Machine-learning estimates, not calculations

When Y(0001) on baryte-structured BaSO4(100) is calculated with ML-estimated r²SCAN+rVV10 (remark: this method failed a lab check: a work of adhesion's change between two substrates), the work of separation is 1.17 J/m².